Estimates from a network trained on simulations for possibly hypothetical materials (not simulated directly):

ZnF2(100) deposited on SiC(110) [F-43m] | ML-r2SCAN+rVV10 with HSE06 band edges | Ev(ZnF2) - Ev(SiC) -3.9 eV
melt-quenched amorphous Ta23.6Sr8.7O67.7 | ML-r2SCAN+rVV10 (remark: a learned potential made the glass) | ΔE_form -3.2 eV/atom
GaSb0.5625As0.4375/Al0.4375In0.5625P heterojunction grown on In0.375Al0.625As(001) | ML-HSE06 + SOC (remark: this method failed a lab check) | Ev(GaAs0.4375Sb0.5625) - Ev(In0.5625Al0.4375P) 1.1 eV
Cr(100)/Li2Te(111) Schottky contact | ML-r2SCAN+rVV10 with HSE06 band edges (remark: this method failed a lab check) | n-type Schottky barrier 0.6 eV
GaAg2La6 (Fmmm) | ML-r2SCAN+rVV10 | ΔHf -0.3 eV/atom
InC6N9 (Cmcm), (010) surface, from the bulk band edges | ML-HSE06 | ionization potential 7.8 eV
TiY2Si2 (Immm) | ML-r2SCAN | ΔHf -0.7 eV/atom
melt-quenched amorphous Ca19.5Si18.3Ti2O60.2 | ML-r2SCAN (remark: a learned potential made the glass) | energy of formation per atom -3.2 eV/atom
ZnNi4La2P3 (Pmmn) | ML-r2SCAN | Drude plasma energy ħΩ_p 3.1 eV
UCsO3Br (P21/m), (10-1) slab, from the bulk band edges | ML-HSE06 | ionization potential 7.2 eV
NaTaO3/NaSbO3 heterojunction grown on SrSnO3(001) | an ML model of a dielectric-dependent hybrid + SOC (remark: this method failed a lab check) | Ec(NaSbO3) - Ec(NaTaO3) -1.7 eV
PdAgKSe2O8 (Pc), evaluated at temperature T = 300 K | ML-r2SCAN | κL (isotopically pure) 0.6 W/m-K